1. amorphous Ge28Ga14Se58: ML-r2SCAN+rVV10 (remark: a learned potential made the glass) modulus of elasticity 27.3 GPa
2. amorphous Ti53Si26Ga21 oxide: ML-r2SCAN+rVV10 (remark: a learned potential made the glass) modulus of elasticity 93 GPa
3. amorphous Mo83W17: ML-r²SCAN (remark: a learned potential made the glass; the modulus is about 15% above a fully relaxed glass's) modulus of elasticity 179 GPa
4. amorphous S49W39As12: ML-r2SCAN+rVV10 (remark: a learned potential made the glass) modulus of elasticity 75 GPa
5. amorphous B76Mo24 oxide: ML-r2SCAN+rVV10 (remark: a learned potential made the glass) modulus of elasticity 35.3 GPa
6. amorphous P44Fe37Ta19: ML-r²SCAN (remark: a learned potential made the glass; the modulus is about 15% above a fully relaxed glass's) modulus of elasticity 159 GPa
7. amorphous Te70Sb16Zn14: ML-r2SCAN+rVV10 (remark: a learned potential made the glass) modulus of elasticity 22.6 GPa
8. amorphous Ni59P22Co19: ML-r²SCAN (remark: a learned potential made the glass; the modulus is about 15% above a fully relaxed glass's) modulus of elasticity 128 GPa
9. amorphous Nb0.43Y0.36Hf0.21O1.61N0.28: ML-r2SCAN+rVV10 (remark: a learned potential made the glass) modulus of elasticity 118 GPa
10. amorphous Sc2O3-SiO2-BaO (molar ratio 68.1:21.8:10.1): ML-r2SCAN+rVV10 (remark: a learned potential made the glass) modulus of elasticity 116 GPa
11. amorphous S86Ge14: ML-r2SCAN+rVV10 (remark: a learned potential made the glass) modulus of elasticity 10.6 GPa
12. amorphous Si30N38W21B11 at 2.835 g/cm³: ML-r2SCAN+rVV10 (remark: a learned potential made the glass) modulus of elasticity 252 GPa
13. amorphous W80Sn20 oxide: ML-r2SCAN+rVV10 (remark: a learned potential made the glass) modulus of elasticity 43.4 GPa
14. amorphous Fe42P29Co29: ML-r²SCAN (remark: a learned potential made the glass; the modulus is about 15% above a fully relaxed glass's) modulus of elasticity 162 GPa
15. amorphous Ge29Sb16As12Se43: ML-r2SCAN+rVV10 (remark: a learned potential made the glass) modulus of elasticity 26.8 GPa
16. amorphous Zr0.87B0.13O0.85N0.72: ML-r2SCAN+rVV10 (remark: a learned potential made the glass) modulus of elasticity 144 GPa
17. amorphous B52O48 (ρ = 2.895 g/cm³): ML-r2SCAN+rVV10 (remark: a learned potential made the glass) modulus of elasticity 340 GPa
18. amorphous TiO2-SiO2 (43 mol% SiO2, balance TiO2): ML-r2SCAN+rVV10 (remark: a learned potential made the glass) modulus of elasticity 79 GPa
19. amorphous Zn48Sn42Mg10 oxide: ML-r2SCAN+rVV10 (remark: a learned potential made the glass) modulus of elasticity 116 GPa
20. amorphous TiO2-Nb2O5-Ta2O5 (molar ratio 89.5:8.3:2.2): ML-r2SCAN+rVV10 (remark: a learned potential made the glass) modulus of elasticity 114 GPa
21. amorphous Y0.49W0.44Ba0.07O0.85N0.85: ML-r2SCAN+rVV10 (remark: a learned potential made the glass) modulus of elasticity 92 GPa
22. amorphous HfO2-Al2O3-Y2O3 (molar ratio 67.5:29.1:3.3): ML-r2SCAN+rVV10 (remark: a learned potential made the glass) modulus of elasticity 152 GPa
23. amorphous Bi63Ni24Ir13: ML-r²SCAN (remark: a learned potential made the glass; the modulus is about 15% above a fully relaxed glass's) modulus of elasticity 41.2 GPa
24. amorphous Sb32S36Si32: ML-r2SCAN+rVV10 (remark: a learned potential made the glass) modulus of elasticity 25.7 GPa